Surrogate-model predictions

crystalline InGaZnO4, with Ga and Zn ordered in rows, Nb_Ga substitution paired with a P_Zn substitution / ML-predicted HSE06 / energy gain upon Nb_Ga(+2) + P_Zn(+3) → Nb_Ga–P_Zn(+5): -1.32 eV
monoclinic HfO2, As-on-O substitution directly beside Ca occupying one Hf site / estimated HSE06 / association energy for As_O(+1) + Ca_Hf(-2) → As_O–Ca_Hf(-1): 1.06 eV
h-BN in P63/mmc, first-neighbour pair formed by the Si-on-B substitution and Hf occupying one B site / estimated HSE06 / binding energy associated with Hf_B(0) + Si_B(0) → Hf_B–Si_B(0): 1.8 eV
bulk 2H-MoS2, Al_Mo substitution paired with a vacant molybdenum site / ML-HSE06 / binding energy (positive if they attract) (between neutral defects): 1.17 eV
rutile TiO2 in P42/mnm, Hf_Ti-Be_i pair / ML-predicted HSE06 / complex binding energy for total charge +1: -0.08 eV
β-Si3N4, Mn on the Si site next to P replacing a N atom / ML-predicted HSE06 / binding energy associated with Mn_Si(-2) + P_N(0) → Mn_Si–P_N(-2): 0.29 eV
rhombohedral LaAlO3, Li at an interstitial site with a vacancy left by a missing O atom as its nearest neighbour / estimated HSE06 / binding energy (Fermi level at the valence band's top): -0.09 eV
Si-I, Sb replacing a Si atom next to Se substituting for Si / estimated HSE06 / binding energy of the 0 complex: 0.78 eV
4H-SiC, interstitial O atom immediately neighbouring Al occupying one C site / estimated HSE06 / binding energy evaluated at the valence band's top: 2.04 eV
SiGe, ordered as zinc blende (the real alloy is random), V_Ge-Mn_i pair / ML-HSE06 / energy lowering upon pairing, v_Ge(-2) + Mn_i(0) → v_Ge–Mn_i(-2): 2.7 eV
hexagonal La2O3, interstitial copper next to a potassium interstitial / ML-estimated HSE06 / fixed-charge binding energy (q = 0): 0.44 eV
alpha-Al2O3 in R-3c, complex of Hf at a site normally held by Al and Se at a site normally held by O at nearest-neighbour separation / ML-predicted HSE06 / energy released by the reaction Hf_Al(+1) + Se_O(+2) → Hf_Al–Se_O(+3): -0.58 eV
α-GaN, first-neighbour pair formed by the Sr_Ga substitutional defect and C occupying one N site / surrogate HSE06 / binding energy (positive if they attract) (Fermi level at the valence band's top): 3.05 eV
w-AlN, Li_Al-Li_i pair / ML-estimated HSE06 / energy lowering upon pairing, Li_Al(-2) + Li_i(+1) → Li_Al–Li_i(-1): 2.01 eV
diamond, Cl_C-C_i complex / ML-HSE06 / binding energy with the Fermi level at the conduction band's bottom: 5.58 eV
Si2N2O in Cmc21, nearest-neighbor pair of Ga in place of one Si atom and Al at a Si site / ML-estimated HSE06 / charge-neutral pair binding energy: 0.4 eV